Machine-learning estimates for materials that may not exist (not simulated directly).

[ML-HSE06] schafarzikite-type MnSb2O4: ε(0) = 10.0
[ML-r2SCAN+U and HSE06] monoclinic Ca2ZnFeSi4O12 (C2): ε(0) = 9.1
[ML-HSE06] orthorhombic MgYInO4 (Pca21): ε(0) = 13.7
[ML-r2SCAN] tetragonal CdGaTe2 (I-42d): ε(0) = 12.5
[ML-r2SCAN and PBEsol] triclinic Gd8Rh8S11O11 (P1): ε(0) = 28.9
[ML-r2SCAN] Mg2TiO4 (Pnma): ε(0) = 8.7
[ML-r2SCANh] monoclinic Mg8Zn3CdO12 (P2): ε(0) = 11.7
[ML-r2SCAN and r2SCAN+rVV10] Ga4N3As (I-42m): ε(0) = 11.7
[ML-r2SCAN] SrBaCr2O8 (I-4m2): ε(0) = 7.8
[ML-r2SCAN and r2SCAN+rVV10] hexagonal HgPtTe2Cl2 (P63mc): ε(0) = 15.6
[ML-r2SCAN+U and HSE06] tetragonal NaPuF4 (P4/mmm): ε(0) = 8.7
[ML-r2SCAN and HSE06] triclinic CeNpO2Te (P-1): ε(0) = 21.0
[ML-r2SCAN] monoclinic Li2UTe2O10 (C2/m): ε(0) = 11.7
[ML-r2SCAN and HSE06] tetragonal MnVO4 (I41md): ε(0) = 67
[ML-r2SCAN+rVV10] monoclinic CuCd2GaS4 (P2): ε(0) = 9.7
[ML-r2SCAN] orthorhombic Hf2TiO3N2 (Cmc21): ε(0) = 23.5